Within ML-r²SCAN, SiB2O5 in P2/m is found to have a Debye temperature of the mean phonon frequency of 1276 K. Li2CdSiO4 in I-4 was studied in ML-r²SCAN, where its hole mass (in the ab plane) equals 3.03 m_e. Be2Ge2SbN3 in C2 was studied in ML-r²SCAN, where its largest longitudinal e equals 0.44 C/m². Within ML-r2SCAN+rVV10, MnZrTe4 in P2/m is found to have a cohesive energy with spin-orbit coupling of 3.70 eV/atom. Within ML-r²SCAN, Ba8Al14Cu3Si4Ir2 in R3m is found to have a lowest plasmon of 11.7 eV. Within ML-r²SCAN, Mo2Al3 intermetallic in Fdd2 is found to have an interband ε2 (5 eV) of 14.4. Within ML-r²SCAN, Y3RhIr2Br2Sn in Amm2 is found to have a Debye temperature of 226 K. Ba3As2P4Ir3Au3 in P-6m2 was studied in ML-r2SCAN+rVV10, where its interband ε2 (1.25 eV) equals 14.6. Ti2RuRh in Fm-3m was studied in ML-r²SCAN, where its unscreened plasma energy of free electrons equals 4.68 eV. Within ML-r²SCAN, cerium zirconium tin oxide (CeZrSnO6) in C2/c is found to have a vibrational free energy (100 K) of 60.5 meV/atom. Hf(TeO3)2 in P21/c was studied in ML-r²SCAN, where its electron density of states mass equals 1.83 m_e. the Cu3Au (111)–cubic perovskite-type SrVO3 (110) interface was studied in ML-r2SCAN+rVV10, where its spacing equals 1.85 Å.